# Output of a DFT surrogate for possibly hypothetical materials (not simulated directly)

When HgCr5S8 (space group I-4m2) is calculated with ML-r2SCAN, the second-order elastic constant C13 is 63 GPa.